Machine-learning estimates, not calculations

ML-DFT (r2SCAN) predicts that Fe migration by the vacancy mechanism in HfO2 (P21/c) (monoclinic, on Hf's site, paired with a vacancy of Hf, charge 0) has a migration barrier of 3.11 eV.
ML-predicted hybrid DFT (HSE06) predicts that the Be-Mn pair (Be_Si–Mn_Si) in 4H-carborundum (P6_3mc, No. 186) has a complex binding energy for (Be_Si-Mn_Si)′′ formed from Be_Si′′ + Mn_Si^{×} (energy released on pairing) of 0.26 eV.